Estimates from a network trained on simulations for known or invented materials (not simulated directly)

We ran ML-r2SCAN+rVV10 on amorphous Al55Si45 oxynitride with 27% N (remark: a learned potential made the glass) and found that its formation energy per atom is -2.52 eV per atom.